According to ML-r2SCAN, AuBa2Pt in R3m has a ρ(300 K) of 23.6 μΩ cm.
At the ML-r2SCAN level, GaNiRu in Pnma shows a ρ(300 K) of 33.9 μΩ cm.
According to ML-r2SCAN, GeLiSnTiY2Zn in P-6m2 has a ρ(300 K) of 97 μΩ cm.
At the ML-r2SCAN level, BeCdNi4 in F-43m shows a ρ(300 K) of 9.9 μΩ cm.
According to ML-r2SCAN, B2HfNb4Pt5U in Immm has a ρ(300 K) of 81 μΩ cm.
According to ML-PBEsol, Y3Hf4N8 in R-3m has a ρ(300 K) of 35.6 μΩ cm.
According to ML-PBEsol+SOC, AsMoSi62 in R3m has a ρ(300 K) of 61 μΩ cm.
According to ML-PBEsol+SOC, CaTa2 in P6/mmm has a ρ(300 K) of 45.8 μΩ cm.
According to ML-r2SCAN, Cs3BaNi5P12Ir15 in C2 has a ρ(300 K) of 70 μΩ cm.
At the ML-r2SCAN level, TeY in Fm-3m shows a ρ(300 K) of 48 μΩ cm.
According to ML-r2SCAN, CaGa2IrMg3 in Fm-3m has a ρ(300 K) of 33.1 μΩ cm.
At the ML-r2SCAN level, In3LiMo6Pa3Sn4 in R3m shows a ρ(300 K) of 160 μΩ cm.